About these data: all values are estimated by a machine-learned model of the named method and are neither calculated nor measured. Some random noise has been added.

The predicted binding energy of the complex (neutral defects, energy cost of separating the pair) for the Cr_Si–Ta_i complex in zinc-blende Si0.5Ge0.5 (ordered alloy structure), using estimated HSE06, is 2.41 eV.
As for a vacancy whose nearest neighbours include one Si and two Bi in α-germanium, the full dissociation energy (cost of separating the cluster into a vacancy and individual dopants, all neutral) with estimated HSE06 comes out at 3.23 eV.
In this work, the Eb (neutral defects, energy released on pairing) for Ca on Ge's site next to Na on Ge's site in diamond-cubic Ge (Fd-3m) at the estimated HSE06 level is about 2.9 eV.
Turning to a dopant-vacancy complex of composition N2AlV in elemental silicon-I, the estimated HSE06 total association energy (energy released when the vacancy and all dopants come together, all species neutral) amounts to about 5.96 eV.
Estimated HSE06 binding energy (positive if they attract) (between neutral defects) for the fluorine–chlorine complex (FGe–ClGe) in α-Ge: 2.3 eV.
The estimated HSE06 number for the association energy (neutral defects, > 0 is attractive) of a phosphorus atom occupying a silicon lattice site next to a sulfur atom occupying a silicon lattice site in zinc-blende SiGe (F-43m, compositionally ordered alloy) is about 0.5 eV.
For a system consisting of the complex formed when an extra N atom between lattice sites joins the dopant-decorated vacancy Be4V in diamond-cubic Ge (Fd-3m), the estimated HSE06 trap binding energy (last interstitial only, all species neutral, positive if trapped) is 4.97 eV.
In estimated HSE06, the binding energy (positive if they attract) (between neutral defects) associated with the Ge-Ni pair (GeSi–NiSi) in Si is -0.15 eV.
For diamond cubic Si (Fd-3m) containing interstitial Pd attached to a vacancy decorated with two N on adjacent substitutional sites (remark: all defects neutral), the estimated HSE06 stepwise interstitial binding energy is 2.4 eV.
Modelling the complex formed by a substitutional Fe atom and the Mn interstitial (Fe_Ge–Mnᵢ) in diamond-cubic germanium (Fd-3m, cubic) with estimated HSE06, one finds that the E_b (isolated defects minus complex) for neutral pair from neutral constituents is 2.3 eV.
The estimated HSE06 prediction for the E$_{bind}$ (energy cost of separating the pair) for neutral defects of Cd on Ge's site next to Li on Ge's site in diamond-cubic Ge (Fd-3m) is 1.29 eV.
Within estimated HSE06, the binding energy (positive if they attract) (between neutral defects) for interstitial Au next to interstitial S in diamond-cubic Ge (Fd-3m) comes to about 0.8 eV.
Next is a cadmium–lithium defect pair (Cd_{Ge}–Li_{Ge}) in zinc-blende Si0.5Ge0.5 (F-43m, ordered arrangement of the alloy atoms), where estimated HSE06 puts the E_bind (neutral defects, positive means attraction) at 2.27 eV.
Estimated HSE06 puts the pair binding energy (neutral pair from neutral constituents, energy released on pairing) for a defect pair of an interstitial Fe atom and a Ca substitutional in Si at 2.31 eV.
According to estimated HSE06, the binding energy for neutral pair from neutral constituents (positive if bound) for Sb at the Si position adjacent to a Nb interstitial defect in zinc-blende SiGe (an ordered alloy) equals 0.6 eV.
In the estimated HSE06 description of the complex formed when an interstitial Zr atom joins a vacancy decorated with one B on adjacent substitutional sites in Ge (remark: all defects neutral), the interstitial trapping energy is 3.9 eV.
With the estimated HSE06 functional, the incremental binding energy (separate cluster and interstitial minus the combined complex, all neutral) for the F_i defect held at a vacancy whose nearest neighbours include three C in silicon works out to 3.2 eV.
With the estimated HSE06 functional, the binding energy Eb for neutral pair from neutral constituents (positive means attraction) for a Cr_Ge-Pt_Ge pair in diamond-cubic Ge (Fd-3m) works out to about 0.6 eV.
